- C20H14Br2O2 (P-1): ML-r2SCAN+rVV10 predicted Eg (direct) 2.8 eV
- C4 Cs1 N4 Tl1 (I4_1/a, tetragonal): ML-r²SCAN predicted Eg (direct) 6.3 eV
- N3 Na1 Zr2 (Cmcm, orthorhombic): ML-HSE predicted Eg (direct) 1.6 eV
- Cu1 O3 Pb1 (P-62m, hexagonal): ML-r2SCAN+U+rVV10 predicted Eg (direct) 0.6 eV
- Sb3Ta2V4WO20 (Cmm2): ML-r2SCAN+U predicted Eg (direct) 0.6 eV
- C8H13Cl2O5P (Pc, monoclinic): ML-r2SCAN+rVV10 predicted Eg (direct) 4.5 eV
- Ba2 K1 O8 Rb1 Ti2 (Cm, monoclinic): ML-HSE predicted Eg (direct) 5.0 eV
- Cr1 O4 W1 (P-42_1m, tetragonal): ML-HSE predicted Eg (direct) 1.6 eV
- Mg1 N3 Re1 (C2/c, monoclinic): ML-HSE predicted Eg (direct) 2.8 eV
- Li2 Ni2 O21 Y12 (C2/c, monoclinic): ML-r2SCAN+U predicted Eg (direct) 3.6 eV
- Ga1 Hg2 I1 Se3 (Pmn2_1, orthorhombic): ML-r2SCAN+rVV10 predicted Eg (direct) 1.1 eV
- Ba1 C1 O8 P2 (C2/m, monoclinic): ML-r²SCAN predicted Eg (direct) 5.2 eV
- Ce1 Na3 Sc2 Se6 (C2/m, monoclinic): ML-r²SCAN predicted Eg (direct) 0.7 eV
- Fe3 O12 Tb1 Y4 (R32, rhombohedral): ML-HSE (remark: 4f levels left out) predicted Eg (direct) 3.8 eV
- Mg1 P4 Se8 Zn13 (P-42m, tetragonal): ML-r2SCAN+rVV10 predicted Eg (direct) 1.6 eV
- Ca1 F6 Ge1 (R-3, rhombohedral): ML-HSE predicted Eg (direct) 9.0 eV